Properties predicted by machine learning for real and hypothetical materials (not first-principles results).

ZrPtZn5 intermetallic (P4/mmm); ML-DFT-r2SCAN; least unscreened plasma energy over polarisations 4.57 eV
Pt3Sn2 intermetallic (P6_3/mmc); ML-DFT-r2SCAN; least unscreened plasma energy over polarisations 3.85 eV
Zr2SnIr5 intermetallic (Pbam); ML-DFT-r2SCAN; least unscreened plasma energy over polarisations 2.24 eV
La3Zn2Au intermetallic (Cmmm); ML-DFT-r2SCAN; least unscreened plasma energy over polarisations 3.67 eV
ordered NbW0.75Mo0.25 (Pmmm); ML-DFT-r2SCAN; least unscreened plasma energy over polarisations 7.49 eV
Hf2MoW2SeS (P4/m); ML-DFT-r2SCAN; least unscreened plasma energy over polarisations 2.84 eV
Zn3Fe16AgPt6 (Cmcm); ML-DFT-r2SCAN; least unscreened plasma energy over polarisations 4.08 eV
SrZn2GaMo intermetallic (I4mm); ML-DFT-r2SCAN; least unscreened plasma energy over polarisations 2.95 eV
Ti16SiPb7 (C2/m); ML-DFT-r2SCAN; least unscreened plasma energy over polarisations 1.38 eV
TiAgAu14 intermetallic (P6/mmm); ML-DFT-r2SCAN; least unscreened plasma energy over polarisations 4.07 eV
Zr4Nb6BiRh3W2 (P1); ML-DFT-r2SCAN; least unscreened plasma energy over polarisations 2.24 eV
YHf6Sc2V3C12 (P4/nmm); ML-DFT-r2SCAN; least unscreened plasma energy over polarisations 2.14 eV
ScBaAu4Ga2 intermetallic (R-3m); ML-DFT-r2SCAN; least unscreened plasma energy over polarisations 2.76 eV
CaPd2Ag intermetallic (P4/mmm); ML-DFT-r2SCAN; least unscreened plasma energy over polarisations 5.23 eV
yttrium germanide YGe3 (Pm-3m); ML-DFT-r2SCAN; least unscreened plasma energy over polarisations 8.12 eV
hafnium zirconium tin antimonide Hf6Zr2SnSb6 (P-1); ML-DFT-r2SCAN; least unscreened plasma energy over polarisations 2.69 eV
Y6Ag2SbW3 (P4/mmm); ML-DFT-r2SCAN; least unscreened plasma energy over polarisations 2.43 eV
HfPdAl2 intermetallic (Cmcm); ML-DFT-r2SCAN; least unscreened plasma energy over polarisations 3.57 eV
LaPdMg2Ge (Imm2); ML-DFT-r2SCAN; least unscreened plasma energy over polarisations 3.83 eV
Sr15Sc2Zn3Cr18 intermetallic (I4mm); ML-DFT-r2SCAN; least unscreened plasma energy over polarisations 0.69 eV
yttrium uranium bismuth selenide YUBiSe (P31m); ML-r²SCAN+rVV10; least unscreened plasma energy over polarisations 1.12 eV
LiMnSeO6 (P312); ML-DFT-r2SCAN; least unscreened plasma energy over polarisations 1.11 eV
Y5Cu4Zn (P4/mmm); ML-DFT-r2SCAN; least unscreened plasma energy over polarisations 3.92 eV
Yb2Zr2CuSi5Ni4 (Pmmm); ML-DFT-r2SCAN; least unscreened plasma energy over polarisations 1.91 eV
Zn2In2Pb intermetallic (P4/mbm); ML-DFT-r2SCAN; least unscreened plasma energy over polarisations 7.27 eV
MgPtIn intermetallic (P-62m); ML-DFT-r2SCAN; least unscreened plasma energy over polarisations 5.08 eV
Hf2CuNiGe3Ir2 (R-3m); ML-DFT-r2SCAN; least unscreened plasma energy over polarisations 2.31 eV
Mg2Ir3Rh intermetallic (P4/mmm); ML-DFT-r2SCAN; least unscreened plasma energy over polarisations 4.41 eV
MnRhSi4 (Cmmm); ML-DFT-r2SCAN; least unscreened plasma energy over polarisations 1.70 eV
hafnium indium phosphide Hf2InP (P6_3/mmc); ML-r²SCAN+rVV10; least unscreened plasma energy over polarisations 3.07 eV
Mg2Ag9Sn intermetallic (P4/mmm); ML-DFT-r2SCAN; least unscreened plasma energy over polarisations 6.62 eV
Y4FePdRh2 intermetallic (Pmm2); ML-DFT-r2SCAN; least unscreened plasma energy over polarisations 2.03 eV